{"compound": "melt-quenched amorphous Ge15Sb13As4Te68", "method": "ML-r2SCAN with HSE06's shift", "remark": "a learned potential made the glass; this method failed a lab check", "estimated optical band gap Eg from the Tauc plot [eV]": 0.57}
{"compound": "IrY on amorphous ZrO2", "method": "ML-r2SCAN", "remark": "a learned potential made the glass", "unrelaxed W_sep [J m-2]": 3.56}
{"compound": "tetragonal Y7ScSn12Sb4 (yttrium scandium tin antimonide)", "space_group": "P4/mmm, No. 123", "method": "ML-r2SCAN", "shear modulus G [GPa]": 31.0}
{"compound": "Ba0.5Ca0.5TiO3/K0.5Ag0.5Nb0.5Sb0.5O3 interface, coherently strained to (001)-oriented Ca0.5Pb0.5Zr0.5Ge0.5O3", "method": "an ML model of a dielectric-dependent hybrid+SOC", "remark": "this method failed a lab check", "hole barrier from Ba0.5Ca0.5TiO3 into K0.5Ag0.5Nb0.5Sb0.5O3 [eV]": 0.18}
{"compound": "Bi3YS6", "space_group": "P21/m", "method": "ML-HSE06", "estimated band gap [eV]": 1.83}
{"compound": "Pnma Cr3C2(001) on Im-3m Cr(100)", "method": "ML-r2SCAN+rVV10", "remark": "this method failed a lab check", "interfacial work of separation [J m-2]": 4.73}
{"compound": "Ga5Si", "space_group": "Cmmm", "system": "(131) surface", "method": "ML-RPBE", "DFT (RPBE) adsorption energy for N* [eV]": 0.25}
{"compound": "orthorhombic Y2Mn5B4 (yttrium manganese boride)", "space_group": "Fmmm, No. 69", "method": "ML-r2SCAN", "enthalpy of formation [eV atom⁻¹]": -0.29}